# Learned estimates of DFT results (not first-principles results)

amorphous Hf62Ti23Pb15 oxide | ML-r²SCAN with HSE06's shift (remark: a learned potential made the glass; this method failed a lab check) | predicted Tauc optical gap 4.01 eV